Machine-learning estimates for real and hypothetical materials:

ML-DFT-r2SCAN gives Zr2YB (P4/mmm) a shear modulus μ of 45.9 GPa. ML-r2SCAN+rVV10 predicts that RbGaLa (Cmmm) has a shear modulus μ of 7.5 GPa. ML-DFT-r2SCAN gives Na3Nb3Al2Se9 (Cmcm) a shear modulus μ of 26.6 GPa. ML-DFT-r2SCAN gives Ca4Fe2Ta3 (P2/m) a shear modulus μ of 20.8 GPa.